A fitted model's guesses for materials that may not exist (not simulated directly):

Within ML-r2SCAN, Ba₈Pd₂BiSn intermetallic (P2/m) is found to have a highest plasma frequency of 1.60 eV.
Within ML-r2SCAN, Ti5Bi (Cmmm) is found to have a highest plasma frequency of 2.14 eV.
the lithium holmium tin boride LiHoSn₂B₂ (P1̄) was studied in ML-r2SCAN, where its highest plasma frequency equals 4.84 eV.
ScMg₆TbSi₁₂As₆ (C2/m) was studied in ML-r2SCAN, where its highest plasma frequency equals 2.40 eV.